Approximate values: calculated results with some random noise added.

Property: valence band offset Ev(film) − Ev(substrate); system: Cu2O(110) covered by SiC(110) (F-43m); approximate r2SCAN+rVV10 with HSE06 band edges value: -0.28 eV.
With approximate r2SCAN+rVV10 with HSE06 band edges, the valence band offset Ev(film) − Ev(substrate) for Cr2O3(01-12) covered by Ta3N5(110) is about 1.38 eV.
The entry for Pnnm FeSe2(101) on Cmcm BaZnOS(010) records the approximate r2SCAN+rVV10 with HSE06 band edges valence band offset Ev(film) − Ev(substrate) as about 1.05 eV.
Approximate r2SCAN+rVV10 with HSE06 band edges | P4/nmm AgLaOS(001) on C2/m As2Te3(100) | valence band offset Ev(film) − Ev(substrate) | about 0.36 eV
The table lists the approximate r2SCAN+rVV10 with HSE06 band edges valence band offset Ev(film) − Ev(substrate) for P-3m1 MgBr2(0001) on P-3m1 CaZn2P2(0001) as about -3.83 eV.
Approximate r2SCAN+rVV10 with HSE06 band edges predicts the valence band offset Ev(film) − Ev(substrate) for ZnF2(110) covered by ZnTe(110) to be 4.7 eV.
For reference, the approximate r2SCAN+rVV10 with HSE06 band edges valence band offset Ev(film) − Ev(substrate) for CdBr2(0001) [4H polytype] covered by BeO(10-10) is -0.6 eV.
For the valence band offset Ev(film) − Ev(substrate) for HfS2(0001) covered by GeS(100), the approximate r2SCAN+rVV10 with HSE06 band edges value is 1.3 eV.
Approximate r2SCAN+rVV10 with HSE06 band edges predicts the valence band offset Ev(film) − Ev(substrate) for Mg2Ge(110) covered by CuInS2(110) to be about -1.3 eV.
The approximate r2SCAN+rVV10 with HSE06 band edges prediction for the valence band offset Ev(film) − Ev(substrate) of WSe2(0001) covered by Bi2OS2(001) is -0.50 eV.
Checked the approximate r2SCAN+rVV10 with HSE06 band edges valence band offset Ev(film) − Ev(substrate) for P21/m V2O5(001) on I4/mmm Ba2PbO4(112) and got -1.9 eV.
